ZnBeTe2 [Pmn2_1], Li-on-Zn substitution, in the growth environment that most promotes this defect; ML-r2SCAN+rVV10 with HSE06 band edges (remark: further charges may be stable); defect formation enthalpy with the Fermi energy at midgap: -0.5 eV
In0.625Al0.375As0.625P0.375/In0.8125Ga0.1875P on GaSb(001); ML-HSE06 + SOC (remark: this method failed a lab check); valence-band offset (In0.625Al0.375As0.625P0.375 minus In0.8125Ga0.1875P): 0.0 eV
Y2CoIr [R3m]; ML-r2SCAN; bulk modulus B_0: 81 GPa
OsSi2 [C2/m], (1 0 -3)-oriented surface; ML-r2SCAN+rVV10; E_vac − E_F: 5.0 eV
Mg3Zr21Bi4N28 [C2/m]; ML-r2SCANh (remark: without LO-TO splitting); highest-frequency Γ mode without LO–TO splitting: 721 cm⁻¹
ordered ThAl1.5In1.5As4 [Pm-3m], (1 0 0)-oriented surface; ML-RPBE; adsorption energy of atomic hydrogen at the GGA-RPBE level: 0.0 eV
Ca4Sc3In6PdAu6 [P-4m2]; ML-r2SCAN; intraband plasma frequency: 3.3 eV
orthorhombic BaTiO3(010) deposited on orthorhombic Au2O3(100); ML-r2SCAN+rVV10 with HSE06 band edges; valence-band offset (BaTiO3 minus Au2O3): -0.7 eV